Neural-network predictions for possibly hypothetical materials:

[ML-r²SCAN] Mn₆In₂GaAg₃O₁₂ [#11], at T = 300 K: heat capacity weighted anharmonic linewidth percent of frequency = 2.74
[ML-r²SCAN] BeMnZrSe₄ [#6], at T = 300 K: heat capacity weighted anharmonic linewidth percent of frequency = 2.91
[ML-r²SCAN] Na₃AsS₄ [#217], at T = 300 K: heat capacity weighted anharmonic linewidth percent of frequency = 7.85
[ML-r²SCAN] Sr₃SnO₄(O₂) [#14], at T = 300 K: heat capacity weighted anharmonic linewidth percent of frequency = 4.57
[ML-r2SCAN+rVV10] ordered BaTe₀.₅Se₀.₅ [#166], at T = 300 K: heat capacity weighted anharmonic linewidth percent of frequency = 1.04
[ML-r2SCAN+rVV10] KAlSiS₄ [#82], at T = 300 K: heat capacity weighted anharmonic linewidth percent of frequency = 3.77
[ML-r2SCAN+U] CsNiFeF₆ [#163], at T = 300 K: heat capacity weighted anharmonic linewidth percent of frequency = 4.10
[ML-r²SCAN] CaCu₂O₃ [#2], at T = 300 K: heat capacity weighted anharmonic linewidth percent of frequency = 2.56
[ML-r²SCAN] Ce₂Ac₂O₇ [#15], at T = 300 K: heat capacity weighted anharmonic linewidth percent of frequency = 3.29
[ML-r²SCAN] Mg₃AlN₃ [#63], at T = 300 K: heat capacity weighted anharmonic linewidth percent of frequency = 1.92
[ML-r²SCAN] InCu2BiF12 [P-62m], at 300 K: heat capacity weighted anharmonic linewidth percent of frequency = 4.90
[ML-r2SCAN+U] Na₂Mn(SO₃)₂ [#166], at T = 300 K: heat capacity weighted anharmonic linewidth percent of frequency = 7.80
[ML-r²SCAN] KTlAl2As4S10 [P1], at 300 K: heat capacity weighted anharmonic linewidth percent of frequency = 5.37
[ML-r2SCAN+rVV10] K3AcBi2S6 [C2/m], at 300 K: heat capacity weighted anharmonic linewidth percent of frequency = 4.96
[ML-r2SCAN+U] CsMnF₃ [#221], at T = 300 K: heat capacity weighted anharmonic linewidth percent of frequency = 3.94
[ML-r2SCAN+rVV10] PdZrF₈ [#7], at T = 300 K: heat capacity weighted anharmonic linewidth percent of frequency = 3.96
[ML-r²SCAN] Cu₂PdGeS₄ [#31], at T = 300 K: heat capacity weighted anharmonic linewidth percent of frequency = 2.26
[ML-r2SCAN+U] Cu4As2O9 [P-3c1], at 300 K: heat capacity weighted anharmonic linewidth percent of frequency = 3.20
[ML-r²SCAN] Gd₃Al₅O₁₂ garnet, at T = 300 K: heat capacity weighted anharmonic linewidth percent of frequency = 1.32
[ML-r2SCAN+rVV10] BaAu₂SiTeS₃ [#1], at T = 300 K: heat capacity weighted anharmonic linewidth percent of frequency = 3.81
[ML-r²SCAN] LaInTeO₆ [#21], at T = 300 K: heat capacity weighted anharmonic linewidth percent of frequency = 1.48
[ML-r2SCAN+rVV10] ZnAs₂F₁₂ [#14], at T = 300 K: heat capacity weighted anharmonic linewidth percent of frequency = 3.57
[ML-r²SCAN] Cu2CdF8 [P21], at 300 K: heat capacity weighted anharmonic linewidth percent of frequency = 5.08
[ML-r2SCAN+rVV10] Cd4(SH)S3Cl [P1], at 300 K: heat capacity weighted anharmonic linewidth percent of frequency = 4.40
[ML-r2SCAN+rVV10] K5Nb2Se4Cl9 [Immm], at 300 K: heat capacity weighted anharmonic linewidth percent of frequency = 5.90
[ML-r2SCAN+rVV10] Rb₂CuTaO₄ [#70], at T = 300 K: heat capacity weighted anharmonic linewidth percent of frequency = 6.16
[ML-r2SCAN+U] MgLaCrO₄ [#107], at T = 300 K: heat capacity weighted anharmonic linewidth percent of frequency = 2.93
[ML-r²SCAN] RbNbS5 [P21/c], at 300 K: heat capacity weighted anharmonic linewidth percent of frequency = 3.16
[ML-r²SCAN] Pb₃Zr₂TiO₉ [#156], at T = 300 K: heat capacity weighted anharmonic linewidth percent of frequency = 7.42
[ML-r2SCAN+rVV10] Ca₃AsBr₃ [#221], at T = 300 K: heat capacity weighted anharmonic linewidth percent of frequency = 3.19
[ML-r²SCAN] Y₇CuS₇F₈ [#2], at T = 300 K: heat capacity weighted anharmonic linewidth percent of frequency = 3.30
[ML-r²SCAN] Au2Al2TeS3 [C2], at 300 K: heat capacity weighted anharmonic linewidth percent of frequency = 3.50